Wherever a method is named below, the value is a machine-learned estimate of what it would give, not a calculation or measurement. Some random noise has been added.

What does ML-r2SCAN give for the interfacial segregation energy (energy at the preferred interface site, taking the semiconductor interior as zero) of the W/Ge(111) interface with one P atom in place of a host Ge atom (remark: an idealized interface)? -1.20 eV.
Question: For an extra H atom between lattice sites at the junction of CaGe and SiGe(001) (remark: an idealized interface), what is the interfacial segregation energy (energy at the preferred interface site, taking the semiconductor interior as zero) in ML-r2SCAN? Answer: -1.6 eV.
If you need the interface segregation energy (referenced to the dopant inside the semiconductor, negative if the best interface site attracts it) for the V3Si (A15)/Si(110) interface with a single S interstitial (remark: an idealized interface), ML-r2SCAN gives -1.6 eV.
For the energy of segregation (dopant at the optimal interface site minus dopant in the semiconductor) of an interface between TiAl2 and Si(111) containing Sn at a site normally held by Si (remark: an idealized interface), ML-r2SCAN yields -0.5 eV.
The ML-r2SCAN number for the segregation energy of one Mo atom in an interstitial position at the interface between Ta2Si and SiGe(001) (remark: an idealized interface) is about -2.6 eV.
Going by ML-r2SCAN, the segregation energy (dopant energy at the best interface site minus that inside the semiconductor) for the Cu interstitial where NiGe (MnP type) meets Si(111) (remark: an idealized interface) should be about -1.61 eV.
Modelling Na at an interstitial site at the buried interface of LaGe (relaxed from COD 7222537)-covered Si(111) (remark: an idealized interface) with ML-r2SCAN, one finds that the dopant segregation energy is -0.7 eV.
Estimated bulk-to-interface segregation energy for amorphous La2O3 on Ge(001) with Mg occupying one Ge site at the interface (remark: an idealized interface; a learned potential made the glass) (ML-r2SCAN): about -3.0 eV.
At the ML-r2SCAN level, the interfacial segregation energy for As at a site normally held by Si at the interface between PdGe (MnP type) and Si(001) (remark: an idealized interface) is -0.75 eV.
The interface segregation energy (referenced to the dopant inside the semiconductor, negative if the best interface site attracts it) that ML-r2SCAN assigns to TiPt3 on Si(110) with a substitutional Mg atom at the interface (remark: an idealized interface) is -3.1 eV.
Note on interstitial Al at the interface between Be5Au (relaxed from COD 1510596) and Si(001) (remark: an idealized interface): interfacial segregation energy with ML-r2SCAN is -2.7 eV.
